ML estimates for materials that may not exist:

Calculations on a dilute Ni solute in Hf in P63/mmc with ML-r2SCAN yield a heat of solution from its element of 0.69 eV.
With ML-PBEsol, we obtain for Nb5 Ta2 Zr1 in I4/mmm, no. 139 a bulk modulus of 169 GPa.
Calculations on Na3NpO4(OH)2·2H2O in P2_1/c, no. 14 with ML-r2SCAN yield an electronic permittivity of 2.80.
Calculations on the (001) surface of LiNi3As4 in I4/mmm with ML-r2SCAN yield a surface energy of 0.54 J/m2.
With ML-HSE06, we obtain for MgCd2Br6 in C2/m a predicted band gap of 4.20 eV.
Calculations on Cr3PtCl7 in Cm with ML-HSE06 yield an electronic permittivity of 4.38.
With ML-r2SCAN, we obtain for Ag3 N1 O3 Te1 in R3c, no. 161 an electron effective mass of 0.41 m_e.
With ML-r2SCAN, we obtain for Pd7 Pt3 Sn3 Sr6 Zn3 in Pmmm, no. 47 a plasma frequency of 3.55 eV.
With ML-r2SCAN, we obtain for the (110) surface of Hf2TiInC in P4/mmm a surface energy of 2.17 J/m2.
With ML-r2SCAN, we obtain for Ti12Nb3Al3Rh11 in P-6m2 a bulk modulus of 189 GPa.
With ML-r²SCAN+rVV10, we obtain for B2O3–In2O3–SiO2 glass (63 mol% B2O3, 22.2 mol% In2O3, 14.8 mol% SiO2) (remark: a learned potential made the glass) a density of 3.39 g/cm³.
With ML-r²SCAN+rVV10, we obtain for monolayer arsenene supported on molybdenum disilicide (110) a unrelaxed work of separation of 1.36 J/m².
Calculations on Ga16 Lu6 Te7 in Fm-3m, no. 225 with ML-r2SCAN yield a shear modulus of 31.5 GPa.
Calculations on B1 Ca3 Ir2 in C2/c, no. 15 with ML-r2SCAN yield a plasma frequency of 2.66 eV.
With ML-r²SCAN+rVV10, we obtain for amorphous Ti0.43Ge0.42Al0.1La0.05O1.93 (remark: a learned potential made the glass) a formation energy of -2.63 eV/atom.
Calculations on amorphous Te0.78Hf0.22Ox with ML-r²SCAN with HSE06's shift (remark: a learned potential made the glass; this method failed a lab check) yield a predicted Tauc gap of 3.67 eV.
With ML-HSE06 with spin–orbit coupling, we obtain for the junction between Si0.25Ge0.65625Sn0.09375 and Si1−xSnx (x = 0.125) on Si0.25Ge0.75(001) (remark: this method failed a lab check) an electron barrier from the first layer into the second of -0.41 eV.
With ML-r²SCAN+rVV10, we obtain for KAgHfTe3 in Cm a mean lattice thermal conductivity with one isotope of each element at 300 K by the Boltzmann equation in r2SCAN of 0.81 W/(m K).
With ML-r2SCAN, we obtain for the (20-1) face of Ge1 Li2 Mg1 S4 in Cm, no. 8 a surface energy of 0.41 J/m2.
Calculations on SmMgIr in P-62m with ML-r2SCAN yield a plasma frequency of 2.99 eV.
With ML-r²SCAN+rVV10, we obtain for amorphous Al0.48Sn0.28In0.24O1.64 (remark: a learned potential made the glass) a density of 5.27 g/cm³.
With ML-r2SCAN, we obtain for Dy2Si2O7 (dysprosium disilicate) in Fd-3m, no. 227 a hole mass of 2.06 m_e.
With ML-r2SCAN, we obtain for La2 Pt3 Si1 in Pmm2, no. 25 a formation energy of -1.21 eV/atom.
Calculations on Bi1 Mg4 Re5 in P4/mmm, no. 123 with ML-r2SCAN yield a plasma frequency of 4.59 eV.
With ML-r2SCAN, we obtain for ScPdSn2 in I4/mmm a formation energy of -0.59 eV/atom.
Calculations on Fr4 O5 W1 in I4, no. 79 with ML-HSE06 yield a predicted band gap of 3.92 eV.
Calculations on Bi1 Cu2 K4 P1 in Amm2, no. 38 with ML-r2SCAN yield a bulk modulus of 20.0 GPa.
With ML-r²SCAN+rVV10, we obtain for the (110) surface of C9H13Ga in P-1 an ionization potential of 5.08 eV.
Calculations on the (10-12) face of Ni2 Rh3 Th1 in P6/mmm, no. 191 with ML-r2SCAN yield a surface energy of 2.09 J/m2.
With ML-r2SCAN, we obtain for NaIn4Ga2AuO10 in Imm2 a predicted band gap of 0.48 eV.
Calculations on Se on P's site in BaPt2P3 in P21/c with ML-DD-RSH-CAM (remark: further charges may be stable) yield a transition level above valence band (+1/0) of 0.40 eV.
With ML-r²SCAN+rVV10, we obtain for rhodium(111)/rutile-type magnesium fluoride (101) (remark: this method failed a lab check) a work of separation of 0.62 J/m².